Surrogate-model predictions

| Crystal | Theory | Work of separation [J/m²] |
|---|---|---|
| film of InBO₃ (101̄4) on SiO₂ (100) [I4̄2d] | ML-predicted r²SCAN+rVV10 | 2.1 |